Ti(10-11)/1L arsenene junction | ML-r2SCAN+rVV10 | unrelaxed work of separation W_sep 5.30 J/m^2
AuSiNS (P2_1, No. 4) | ML-HSE06 hybrid DFT | electronic dielectric constant 5.68
amorphous GaGeSbSe (atomic ratio Ga:Ge:Sb:Se = 23:3:4:70) | ML-r2SCAN+rVV10 (remark: a learned potential made the glass) | density 4.62 g cm⁻³
FrLiMnSe2 (I-4m2, No. 119) | ML-r2SCAN and r2SCAN+rVV10 | εs 8.3
orthorhombic PbZrO3, temp. 300 K | ML-r2SCAN meta-GGA | lattice thermal conductivity κl in the absence of isotopic disorder 1.39 W/m·K
amorphous Si–Sr–O (27.5 at.% Si, 8.7 at.% Sr and 63.8 at.% O) | ML-HSE06 hybrid DFT (remark: a learned potential made the glass) | predicted band gap including tail states 5.40 eV
ZrSiTe/1L GaS junction | ML-r2SCAN+rVV10 with HSE06 band edges (remark: this method failed a lab check) | electron barrier height 1.33 eV
C20H14N2O8 (I-4, No. 82) | ML-r2SCAN meta-GGA | electronic dielectric constant 2.96